Approximate values: calculated results with some random noise added.

Based on approximate r2SCAN+rVV10, the work of separation for LaRh2(111) deposited on rhombohedral Al2O3(0001) (remark: this method failed a lab check: work of separation) is estimated at 2.39 J m⁻².
In the case of a complex of a boron-for-carbon substitution and a boron-for-carbon substitution in 4H-SiC (P63mc), the pair binding energy for neutral defects (isolated defects minus complex) from approximate HSE06 is about 0.85 eV.
At the approximate HSE06 + SOC level, the valence-band offset (In0.25Al0.75P minus Al0.4375Ga0.5625As) for the InAlP (In content 25%)/AlGaAs (Al content 43.75%) heterojunction on Al0.4375Ga0.5625As(001) is -0.76 eV.
Within the approximate HSE06 approximation, the metastable (2+/+) thermodynamic transition level below the conduction band edge for a complex of a carbon-for-oxygen substitution and a strontium-for-zirconium substitution in monoclinic ZrO2 (P21/c) takes the value 2.45 eV.
For a complex of a carbon-for-nitrogen substitution and a phosphorus-for-silicon substitution in beta-Si3N4 (P63/m), the pair binding energy for C_N^0 + P_Si^+ -> (C_N-P_Si)^+ (isolated defects minus complex) expected from approximate r2SCAN is about 0.63 eV.
The value we adopt for the approximate HSE06 pair binding energy for EF at the CBM (isolated defects minus complex) of a complex of a sulfur-for-arsenic substitution and a silicon-for-arsenic substitution in cubic GaAs is 0.5 eV.
The approximate HSE06 value of the (0/2−) thermodynamic transition level above the valence band edge for a complex of the hydrogen interstitial and the hydrogen interstitial in hexagonal BN is about 4.4 eV.
Property: ΦBp; system: I41md TaP(101) on Ia-3 La2O3(110) (remark: this method failed a lab check: a barrier's change between two metals on one substrate); approximate r2SCAN+rVV10 with HSE06 band edges value: 3.3 eV.
According to approximate r2SCAN, the per-defect segregation energy for a (10-11) grain boundary in Ru with O in hole 1 and O in hole 2 equals about -1.97 eV.
The unrelaxed interfacial separation energy per unit area that approximate r2SCAN assigns to Ir3Zn on amorphous ZrO2 (remark: a learned potential made the glass) is about 1.3 J m⁻².
Next is TiSe2/1L-ZrS2 (remark: this method failed a lab check: a barrier's change between two contacts, against spectra), where approximate r2SCAN+rVV10 with HSE06 band edges puts the ΦBn at 0.0 eV.
The approximate HSE06 value of the (3−/6−) thermodynamic transition level below the conduction band edge for a complex of a titanium-for-hafnium substitution and the hydrogen interstitial in ferroelectric orthorhombic HfO2 (remark: some electrons of Ti_Hf–H_i(-6) may be the host's own; Ti_Hf–H_i(-6) may not be converged) is about 0.18 eV.
What does approximate r2SCAN give for the (+/0) thermodynamic transition level above the valence band edge of Ge on Al's site next to Zn on Al's site in wurtzite AlN (P63mc)? about -0.18 eV.
Note that the approximate HSE06 (2+/0) thermodynamic transition level above the valence band edge for Mg on Si's site next to S on O's site in alpha-quartz SiO2 (P3221) is about 2.82 eV.
The approximate HSE06 functional places the energy barrier for three-dimensional migration for migration of the copper interstitial in bixbyite Y2O3 (q = +1) (remark: The test that the top is a first-order saddle didn't settle) at 0.74 eV.
